Rough figures, taken from calculations and perturbed at random

Crystal, Symmetry, Case, Theory, Charge-conserving binding energy for Si_Hf(-1) + Ti_Hf(-1) → Si_Hf–Ti_Hf(-2) [eV]
monoclinic HfO2, P21/c, Si_Hf substitution next to Ti at a Hf site, approximate HSE06, 0.13